Machine-learning estimates, not calculations

* diplatinum silicide (112) on top of triiron silicide (110): surrogate r2SCAN+rVV10 work of interfacial separation 4.14 J/m^2